I-4 ZnAl2Te4(100) on R-3 ScCl3(0001) | ML-r²SCAN+rVV10 (remark: this method failed a lab check) | work per unit area to separate the interface into two free surfaces: 0.12 J/m2
P21/c ZrO2(11-1) with a P2/c ZnWO4(010) overlayer | ML-r²SCAN+rVV10 (remark: this method failed a lab check) | work per unit area to separate the interface into two free surfaces: 1.35 J/m2
P42/mnm SnO2(100) with a P63/mmc Mg(0001) overlayer | ML-r²SCAN+rVV10 (remark: this method failed a lab check) | work per unit area to separate the interface into two free surfaces: 3.17 J/m2
Fm-3m CaF2(111) on Fm-3m Au(111), fit 2 | ML-r²SCAN+rVV10 (remark: this method failed a lab check) | work per unit area to separate the interface into two free surfaces: 0.50 J/m2
I41/a CaWO4(001) with a C2/m HgCdO2(100) overlayer | ML-r²SCAN+rVV10 (remark: this method failed a lab check) | work per unit area to separate the interface into two free surfaces: 0.66 J/m2
P-1 Ca2V2O7(001) with a P63/mcm Ti5Si3(0001) overlayer | ML-r²SCAN+rVV10 (remark: this method failed a lab check) | work per unit area to separate the interface into two free surfaces: 2.71 J/m2
I4/mmm La2O2Te(101) with a Fm-3m MgO(100) overlayer | ML-r²SCAN+rVV10 (remark: this method failed a lab check) | work per unit area to separate the interface into two free surfaces: 0.55 J/m2
Fm-3m TiN(100) on Fm-3m Cu(110) | ML-r²SCAN+rVV10 (remark: this method failed a lab check) | work per unit area to separate the interface into two free surfaces: 1.80 J/m2
Fd-3m La2Zr2O7(110) with a Pm-3m HoTl(100) overlayer | ML-r²SCAN+rVV10 (remark: this method failed a lab check) | work per unit area to separate the interface into two free surfaces: 1.55 J/m2
R-3m KPrTe2(10-14) with a Pm-3m TmTl(100) overlayer | ML-r²SCAN+rVV10 (remark: this method failed a lab check) | work per unit area to separate the interface into two free surfaces: 1.19 J/m2
Pm-3m MgPd(110) with an Im-3m Mo(110) overlayer | ML-r²SCAN+rVV10 (remark: this method failed a lab check) | work per unit area to separate the interface into two free surfaces: 3.37 J/m2
P63/mmc Co(0001) with an I41/amd Sn(101) overlayer | ML-r²SCAN+rVV10 (remark: this method failed a lab check) | work per unit area to separate the interface into two free surfaces: 2.45 J/m2